ML estimates for known or invented materials

According to ML-r²SCAN, orthorhombic BeMgO2 in Pna21 (evaluated at temperature T = 300 K) has an isotopically pure lattice thermal conductivity of 26.5 W/(m·K). At the ML-r²SCAN level, trigonal Zn2Sr2O2TeSe in P3m1 (evaluated at temperature T = 300 K) shows an isotopically pure lattice thermal conductivity of 4.1 W/(m·K). At the ML-r²SCAN level, triclinic HgBiO5As in P-1 (evaluated at temperature T = 300 K) shows an isotopically pure lattice thermal conductivity of 1.90 W/(m·K). At the ML-r²SCAN+rVV10 level, SrMg14NiO16 in P4/mmm (at 300 K) shows an isotopically pure lattice thermal conductivity of 11.7 W/(m·K). According to ML-r²SCAN, triclinic Bi7GaLi7S16 in P-1 has an isotopically pure average lattice thermal conductivity at 300 K (r2SCAN, BTE) of 0.99 W/(m·K). At the ML-r²SCAN level, Y17Fe6SbO36 in P1 (at 300 K) shows an isotopically pure lattice thermal conductivity of 4.8 W/(m·K). At the ML-r²SCAN+U level, triclinic Al7MnSc7P4O39 in P-1 (evaluated at temperature T = 300 K) shows an isotopically pure lattice thermal conductivity of 8.4 W/(m·K). At the ML-r²SCAN+rVV10 level, CsRbGa2Sn2O8 in P4/n (temperature: 300) shows an isotopically pure average lattice thermal conductivity at 300 K (r2SCAN, BTE) of 1.90 W/(m·K). According to ML-r²SCAN+rVV10, tetragonal SiAs2S5 in P-421m (evaluated at temperature T = 300 K) has an isotopically pure lattice thermal conductivity of 1.89 W/(m·K). According to ML-r²SCAN, ZnSiN2 in Pna21 (at 300 K) has an isotopically pure lattice thermal conductivity of 56 W/(m·K). At the ML-r²SCAN level, tetragonal MgH2 in P41212 shows an isotopically pure average lattice thermal conductivity at 300 K (r2SCAN, BTE) of 19.2 W/(m·K). At the ML-r²SCAN level, orthorhombic Ge3Sb4 in Pnma (temperature: 300) shows an isotopically pure average lattice thermal conductivity at 300 K (r2SCAN, BTE) of 5.2 W/(m·K). At the ML-r²SCAN+U level, monoclinic CuGeSiO5 in Cm (evaluated at temperature T = 300 K) shows an isotopically pure lattice thermal conductivity of 6.0 W/(m·K). According to ML-r²SCAN, rhombohedral Pd3Sr2O8 in R-3m has an isotopically pure average lattice thermal conductivity at 300 K (r2SCAN, BTE) of 19.9 W/(m·K). At the ML-r²SCAN level, AuVO4 in I41/amd (at 300 K) shows an isotopically pure lattice thermal conductivity of 5.7 W/(m·K). According to ML-r²SCAN, K2S3 in Cmc21 has an isotopically pure average lattice thermal conductivity at 300 K (r2SCAN, BTE) of 1.03 W/(m·K).